Formula, Symmetry, System, Method, Remark, Result
"non-crystalline As–Sb–Te–S (6 at.% As, 8 at.% Sb, 7 at.% Te and 79 at.% S)", -, -, an ML model of a learned potential, -, density 2.89 g/cm³
YFeS₃ homobilayer, -, -, ML-r2SCAN+rVV10, this method failed a lab check, work of separation 0.333 J/m²
monoclinic ReIrSb₃ (rhenium iridium antimonide), "P2₁, No. 4", -, ML-r2SCAN, -, estimated band gap 0.00 eV
V(110) on SiO2(111) (α-cristobalite structure), -, -, ML-r2SCAN+rVV10 with HSE06 band edges, -, electron barrier 3.70 eV
R-3m PtCoO2(01-12) on P43212 ZnP2(001), -, -, ML-r2SCAN+rVV10, this method failed a lab check, work of separation 1.27 J/m²
Y3Au2 on 4H-SiC(0001), -, -, ML-r2SCAN with HSE06 band edges, this method failed a lab check, electron barrier 1.18 eV
"non-crystalline Ge–As–Se–S (33 at.% Ge, 38 at.% As, 16 at.% Se and 13 at.% S)", -, -, an ML model of a learned potential, -, density 4.39 g/cm³
tetragonal Ti₂Ni₉Sb (titanium nickel antimonide), "P4/mmm, No. 123", -, ML-r2SCAN, -, bulk modulus 204 GPa
Ge/Si0.3125Ge0.6875 on Al0.8125Ga0.1875P(001), -, -, ML-HSE06 + spin-orbit coupling, this method failed a lab check, electron barrier from the first layer into the second -0.15 eV
"non-crystalline Si₀.₇₈C₀.₂₂:H (18 at.% H, density 2.428 g/cm³)", -, -, ML-r2SCAN, a learned potential made the glass, static dielectric constant 15.2
Re(0001) on S-ended Ti2SC(0001) (211 MAX structure), -, -, ML-r2SCAN+rVV10, this method failed a lab check, work of separation 2.68 J/m²
cubic LiCo₂Ge (lithium cobalt germanide), "Fm3̄m, No. 225", -, ML-r2SCAN, -, energy of formation -0.05 eV per atom
amorphous Ag67Ga18Zn15 oxide, -, -, ML-r2SCAN+rVV10, a learned potential made the glass, formation energy -1.02 eV/atom
trigonal MgZrZnO₄ (magnesium zirconium zinc oxide), "P3₂, No. 145", -, ML-r2SCAN, -, electronic permittivity 3.78
Al(111) on LaInO3(001) (orthorhombic perovskite structure), -, -, ML-r2SCAN+rVV10, this method failed a lab check, work of separation 1.81 J/m²
orthorhombic Ca₃Y₂LuGa₃O₁₂, "Pnma, No. 62", evaluated at temperature T = 300 K, ML-r2SCAN, -, isotopically pure lattice thermal conductivity 3.5 W/(m K)